Learned estimates of DFT results (not first-principles results).

When Al2CrV3O12 (space group C2/m, No. 12) is calculated with ML-r2SCAN+U, the ferromagnetic stabilization energy relative to the lowest competing magnetic order is -1 meV per magnetic atom.
We ran ML-r²SCAN on NiPt3Si4 (space group Pm) and found that its CIE 1976 lightness is 72.5.
We ran ML-r²SCAN on YRh5Si2 (space group Immm, No. 71) and found that its DOS(E_F) is 0.573 per eV per atom.
We ran ML-r²SCAN on ordered FrK0.5RbNa0.5H3 (space group I4/mmm, No. 139) and found that its bandgap (r2SCAN, SOC not included) is 2.68 eV.
When hexagonal Tm(0001) on a cubic RuSi(100) substrate is calculated with ML-r2SCAN+rVV10 with HSE06 band edges (remark: this method failed a lab check; 4f levels left out), the Φ_Bp is 0.24 eV.
We ran ML-r²SCAN on CoIr (space group I4_1/amd, No. 141) and found that its DOS at E_F with SOC is 0.97 per eV per atom.
We ran ML-r²SCAN on La2CuIn3 (space group Pmm2) and found that its bulk modulus of elasticity is 58 GPa.
We ran ML-r²SCAN on Mg2InB2 (space group Cmmm, No. 65) and found that its λ at the reflectance dip is 483 nm.
We ran ML-r2SCAN+rVV10 on Sc2AuSb (space group Amm2, No. 38) and found that its DOS at E_F with SOC is 0.542 per eV per atom.
We ran ML-r2SCAN and r2SCAN+rVV10 on SnOF2 (space group C2/m, No. 12) and found that its frequency of the highest polar LO mode is 860 cm-1.
When Ra2CuTeO6 (space group C2/m, No. 12) is calculated with ML-r²SCAN, the DOS effective mass m*_DOS (holes) is 6.0 m_e.
When TlCoF3 (space group C2/m) is calculated with ML-r2SCAN+U, the d ln M/d ln V is 0.05.
When Ba4HfOs3O12 (space group R-3m, No. 166) is calculated with ML-r²SCAN, the Weiss temperature θ_W is -192 K.
When Nb2Cu2TeMoO12 (space group P-1, No. 2) is calculated with ML-r2SCAN+U, the electron density-of-states effective mass is 7.8 m_e.
When La3CuIn3 (space group C2/m, No. 12) is calculated with ML-r²SCAN, the calculated density is 6.72 g/cm^3.
We ran ML-r2SCAN+U on BaZn2V2O8 (space group P63mc) and found that its longitudinal sound velocity v_L is 5.37 km s⁻¹.
When SrB2F10 (space group Cc) is calculated with ML-r2SCAN+rVV10, the energy separation between the two highest valence bands is 0.001 eV.
We ran ML-r²SCAN on Al3SiO (space group Pm-3m) and found that its interband contribution to ε_2 at 3 eV is 15.4.
We ran ML-r2SCAN+U on TiCo3Cu3GeO10 (space group P-1) and found that its largest local moment is 2.62 μB.
We ran ML-r²SCAN on Er (space group R-3m) and found that its interband contribution to ε_2 at 1.5 eV is 22.2.
We ran ML-r²SCAN on Y13Sc13Ir2Rh2 (space group Cccm) and found that its unsigned degree of spin polarisation at E_F is 3.2 %.
We ran ML-r²SCAN on a neutral C vacancy in HfZr2Ga4C6 (space group R-3m) and found that its change in total cell magnetization due to one vacancy is 0.000 μB.
When Ba2CaAs2 (space group P-3m1, No. 164) is calculated with ML-r2SCAN+rVV10, the ab-plane effective electron mass is 0.42 m_e.
We ran ML-r²SCAN on CaV4Ni8Si (space group I4/mmm, No. 139) and found that its interband contribution to ε_2 at 2 eV is 26.8.